# ML estimates for possibly hypothetical materials (not first-principles results)

formula, space group, functional, mean electron effective mass [electron masses]
YLiBr4, C2/m, ML-r²SCAN+rVV10, 1.03